Estimated by a model fitted to DFT

formula & method & remark & work of separation [J m-2] \\
\hline
R-3m AgScO2(01-12) covered by Pm-3n W(100) & surrogate r2SCAN+rVV10 & this method failed a lab check: work of separation & 2.53 \\
Pm-3n Mo3Ga(110) on Fm-3m Ca(110) & surrogate r2SCAN+rVV10 & - & 2.43 \\
W(110) on YB2(10−11) (aluminium diboride structure) & surrogate r2SCAN+rVV10 & this method has passed no lab check, and failed one on pairs that react & 3.52 \\
P-6m2 WC(10-10) covered by Fd-3m NdPt2(111) & surrogate r2SCAN+rVV10 & - & 3.72 \\
film of Ca(001) on Sr-terminated SrZrO3(101) & surrogate r2SCAN+rVV10 & this method failed a lab check: a work of adhesion's change between two substrates & 0.63 \\
film of NiAl(110) on WO3(−101) & surrogate r2SCAN+rVV10 & this method failed a lab check: a work of adhesion's change between two substrates & 0.96 \\
P63/mmc Nb2AlC(0001) covered by P42/n Zr3Si(110) & surrogate r2SCAN+rVV10 & - & 4.32 \\
P-3m1 ZrS2(0001) covered by Cc Cu2SiS3(010) & surrogate r2SCAN+rVV10 & - & 0.23 \\
F-43m BeTe(100) covered by I4/mmm Y2BiO2(001) & surrogate r2SCAN+rVV10 & this method failed a lab check: work of separation & 1.81 \\
P21/c SrNb2O6(010) covered by Pm-3m MgPd(110) & surrogate r2SCAN+rVV10 & this method failed a lab check: work of separation & 1.11 \\
Fd-3m MgSc2S4(110) on Pnma YF3(010) & surrogate r2SCAN+rVV10 & - & 0.68 \\
P63/mcm Zr5Si3(10-10) covered by Cmcm Zr3AlN(001) & surrogate r2SCAN+rVV10 & - & 3.07 \\
P-3m1 CaCd2Sb2(10-11) covered by P63/mmc NiSb(10-11) & surrogate r2SCAN+rVV10 & this method failed a lab check: work of separation & 1.26 \\
Fm-3m Pt(110) covered by Pnma TiSi(110) & surrogate r2SCAN+rVV10 & - & 4.68 \\
Pm-3m VIr3(111) covered by P63/mmc Er(0001) & surrogate r2SCAN+rVV10 & - & 4.44 \\
P63/mmc Ru2B3(10-12) on Fm-3m Ca(100) & surrogate r2SCAN+rVV10 & - & 2.79 \\
R-3m Th3N4(0001) covered by C2/c LaNbO4(110) & surrogate r2SCAN+rVV10 & - & 1.31 \\
Fm-3m MgS(100) covered by P63mc MgTe(10-10) & surrogate r2SCAN+rVV10 & - & 0.39 \\
P42/mnm IrO2(101) on P4/mmm FePt(101) & surrogate r2SCAN+rVV10 & - & 3.2 \\
P42/mnm MgTa2O6(100) covered by Pmmn Ag3Sn(001) & surrogate r2SCAN+rVV10 & this method failed a lab check: work of separation & 0.47 \\
P4/mbm Nb3B2(111) covered by Pmmn Cu3Sn(021) & surrogate r2SCAN+rVV10 & - & 3.72 \\
film of Al(111) on Ti-terminated Ti2SC(0001) & surrogate r2SCAN+rVV10 & this method has passed no lab check, and failed one on pairs that react & 3.65 \\
Fm-3m ScS(100) covered by P6/mmm NdGa2(10-12) & surrogate r2SCAN+rVV10 & - & 1.21 \\
P-4m2 AlInP2(112) [zincblende (110)] covered by Fd-3m Ge(110) & surrogate r2SCAN+rVV10 & - & 2.11 \\
Cmcm LaRh(010) covered by Pbam Ru5Si3(010) & surrogate r2SCAN+rVV10 & - & 3.16 \\
P3221 SiO2(10-11) on R3m GeTe(11-20) & surrogate r2SCAN+rVV10 & - & 1.37 \\
P-4m2 InGaAs2(112) [zincblende (110)] covered by Pm-3m CuAu3(100) & surrogate r2SCAN+rVV10 & this method failed a lab check: work of separation & 1.61 \\
Pm-3m CuAu3(110) covered by Fm-3m Ag(100) & surrogate r2SCAN+rVV10 & - & 2.43 \\
film of CuPd(110) on YB2(10−11) & surrogate r2SCAN+rVV10 & this method has passed no lab check, and failed one on pairs that react & 3.29 \\
Al(111) on Ni2Si(210) (Co2Si structure) & surrogate r2SCAN+rVV10 & this method has passed no lab check, and failed one on pairs that react & 2.98 \\
Pnma SrNbO3(010) on Fd-3m LaMg2(100) & surrogate r2SCAN+rVV10 & - & 1.88 \\
R-3m Ba2PCl(10-14) covered by Im-3m Nb(110) & surrogate r2SCAN+rVV10 & this method failed a lab check: work of separation & 1.33 \\